A fitted model's guesses for materials that may not exist (not calculations).

Calculations on a (010)-oriented surface of CCoTS (Pc) (from the bulk band edges) with ML-HSE06 yield a valence band maximum below the vacuum level of 6.01 eV.
With ML-HSE06, we obtain for a (111)-oriented surface of Al2CS (I-42d) (from the bulk band edges) a valence band maximum below the vacuum level of 6.27 eV.
With ML-r2SCAN, we obtain for a (100)-oriented surface of Zn4GaCN5 (P21/c) (from the bulk band edges) a valence band maximum below the vacuum level of 5.13 eV.
Calculations on the (011) surface of Na4CuSi2O7 (P-1) (from the bulk band edges) with ML-HSE06 yield a valence band maximum below the vacuum level of 5.45 eV.
Calculations on a (110)-oriented surface of Al2Si4O12 (C2) (from the bulk band edges) with ML-HSE06 yield a valence band maximum below the vacuum level of 9.01 eV.
Calculations on the (100) surface of K3Bi2V3O12 (C2/c) (from the bulk band edges) with ML-HSE06 yield a valence band maximum below the vacuum level of 6.18 eV.
Calculations on the (001) surface of AgPb8Se6Cl5 (C2/m) (from the bulk band edges) with ML-r2SCAN+rVV10 yield a valence band maximum below the vacuum level of 5.33 eV.
Calculations on the (110) surface of Mg2SiTe4 (Pnma) (from the bulk band edges) with ML-HSE06 yield a valence band maximum below the vacuum level of 6.08 eV.
Calculations on the (011) surface of FeTe2 (Pnnm) (from the bulk band edges) with ML-r2SCAN yield a valence band maximum below the vacuum level of 4.58 eV.
With ML-HSE06, we obtain for a (001)-oriented surface of Rb2BiWO8P (Ibca) (from the bulk band edges) a valence band maximum below the vacuum level of 6.96 eV.
Calculations on a (2-11)-oriented surface of Nb2Bi4O11 (P-1) (from the bulk band edges) with ML-HSE06 yield a valence band maximum below the vacuum level of 6.81 eV.
Calculations on a (001)-oriented surface of C4H8F4O2Te (C2/c) (from the bulk band edges) with ML-HSE06 yield a valence band maximum below the vacuum level of 7.29 eV.
Calculations on a (010)-oriented surface of MgZnGeO4 (Cmcm) (from the bulk band edges) with ML-HSE06 yield a valence band maximum below the vacuum level of 9.12 eV.
Calculations on the (20-1) surface of Sr3B2(PO4)4 (C2/c) (from the bulk band edges) with ML-HSE06 yield a valence band maximum below the vacuum level of 8.73 eV.
With ML-r2SCAN, we obtain for a (110)-oriented surface of Ba2LaC3O9F (P21/m) (from the bulk band edges) a valence band maximum below the vacuum level of 5.99 eV.
Calculations on a (10-17)-oriented surface of ThMgN2 (R-3m) (from the bulk band edges) with ML-HSE06 yield a valence band maximum below the vacuum level of 3.51 eV.
With ML-HSE06, we obtain for a (001)-oriented surface of silver thiogallate (I-42m) (from the bulk band edges) a valence band maximum below the vacuum level of 6.17 eV.
Calculations on a (101)-oriented surface of zinc tin phosphide (I-42d) (from the bulk band edges) with ML-HSE06 yield a valence band maximum below the vacuum level of 5.10 eV.
With ML-r2SCAN, we obtain for a (10-10)-oriented surface of Tb3MoO9B (P63) (from the bulk band edges) (remark: 4f levels left out) a valence band maximum below the vacuum level of 7.73 eV.
Calculations on the (30-1) surface of Bi2(CO3)3 (Cm) (from the bulk band edges) with ML-HSE06 yield a valence band maximum below the vacuum level of 7.75 eV.
With ML-r2SCAN+rVV10, we obtain for a (101)-oriented surface of SnAuYS3 (Pnma) (from the bulk band edges) a valence band maximum below the vacuum level of 5.10 eV.
Calculations on a (001)-oriented surface of titanium(IV) carbonate (P21/c) (from the bulk band edges) with ML-r2SCAN yield a valence band maximum below the vacuum level of 8.57 eV.
Calculations on a (021)-oriented surface of AgNa3S2 (Ibam) (from the bulk band edges) with ML-HSE06 yield a valence band maximum below the vacuum level of 4.27 eV.
Calculations on the (010) surface of Fr2Zn8PdSe6S4 (P21/c) (from the bulk band edges) with ML-r2SCAN+rVV10 yield a valence band maximum below the vacuum level of 4.93 eV.
With ML-HSE06, we obtain for the (101) surface of SrI2 (Pnma) (from the bulk band edges) a valence band maximum below the vacuum level of 7.19 eV.
With ML-HSE06, we obtain for a (110)-oriented surface of Mg4TeS3 (Pm-3m) (from the bulk band edges) a valence band maximum below the vacuum level of 5.13 eV.
With ML-HSE06, we obtain for a (331)-oriented surface of barium selenide (Fm-3m) (from the bulk band edges) a valence band maximum below the vacuum level of 4.85 eV.
Calculations on the (110) surface of Na4Sn3Pb9S8 (P-4) (from the bulk band edges) with ML-r2SCAN+rVV10 yield a valence band maximum below the vacuum level of 4.05 eV.
Calculations on a (111)-oriented surface of Zn2RaSi2O7 (Cmcm) (from the bulk band edges) with ML-r2SCAN yield a valence band maximum below the vacuum level of 6.15 eV.
With ML-HSE06, we obtain for a (110)-oriented surface of dicalcium ferrite (P23) (from the bulk band edges) a valence band maximum below the vacuum level of 5.47 eV.
Calculations on a (0001)-oriented surface of GaTlZn2O5 (P63/mmc) (from the bulk band edges) with ML-HSE06 yield a valence band maximum below the vacuum level of 7.12 eV.
Calculations on a (11-29)-oriented surface of GeTaN3 (P61) (from the bulk band edges) with ML-HSE06 yield a valence band maximum below the vacuum level of 6.85 eV.